Surrogate-model predictions

Al on Hf's site next to Be on Hf's site in HfO2 [Pca21] was studied in ML-estimated HSE06 hybrid DFT (remark: shallow levels aren't counted), where its transition level above valence band (+1/0) equals 0.84 eV.

Within surrogate HSE06 hybrid DFT, Ta on Si's site next to interstitial Cr in beta-Si3N4 [P63/m] (remark: shallow levels aren't counted) is found to have a transition level above valence band (-2/-3) of 5.68 eV.

Within ML-predicted HSE06 hybrid DFT, Ca on Al's site next to interstitial O in α-Al2O3 [R-3c] (remark: shallow levels aren't counted) is found to have a transition level above valence band (+1/0) of 0.91 eV.

Within surrogate HSE06 hybrid DFT, a pair made of fluorine replacing carbon and magnesium replacing silicon in 4H-silicon carbide (remark: shallow levels aren't counted) is found to have a transition level above valence band (+1/0) of 1.83 eV.